B7Ba4GaMn4O24 (space group #148) by ML-HSE06 -> high-frequency dielectric constant 4.03
InP7 (space group #14) by ML-r²SCAN -> electronic contribution to the dielectric constant from r2SCAN 12.7
FeO2Sr (space group #152) by ML-r2SCAN0 -> high-frequency dielectric constant 3.87
RbNaCdSiS4 (space group P1) by ML-r²SCAN -> electronic contribution to the dielectric constant from r2SCAN 3.88
Ba2MgP2 (space group #72) by ML-HSE06 -> high-frequency dielectric constant 7.23
Sr2ScOsO6 (space group Fm-3m) by ML-HSE06 -> high-frequency dielectric constant 4.98
BeBr2 (space group Ibam) by ML-r2SCAN and r2SCAN+rVV10 -> high-frequency dielectric constant 3.00
Ca2O8RaV2 (space group #1) by ML-r²SCAN -> high-frequency dielectric constant 3.60
double perovskite Ba2CoMoO6 by ML-r2SCAN+U and HSE06 -> high-frequency dielectric constant 4.92
CrInO6Sb (space group #102) by ML-HSE06 -> high-frequency dielectric constant 5.15
CLu2N2O2 (space group #164) by ML-HSE06 -> high-frequency dielectric constant 3.69
Cr2Li6NiO14Sr (space group #2) by ML-HSE06 -> high-frequency dielectric constant 3.52
LiSbSi3Te5 (space group #8) by ML-r²SCAN -> electronic contribution to the dielectric constant from r2SCAN 22.0
MgO8SnZn3Zr (space group #4) by ML-r²SCAN -> high-frequency dielectric constant 4.02
C8Cr2N8W (space group #13) by ML-r²SCAN -> high-frequency dielectric constant 4.04
AsF7Zn (space group #74) by ML-r²SCAN -> high-frequency dielectric constant 1.98